A fitted model's guesses for materials that may not exist (not first-principles results).

We ran ML-optB86b-vdW on SnIn₂Au₂ (Cmcm) and found that its estimated band gap is 0.00 eV. We ran ML-DFT (r2SCAN) on Pd₂SrGe (Pmmn) and found that its estimated band gap is 0.00 eV.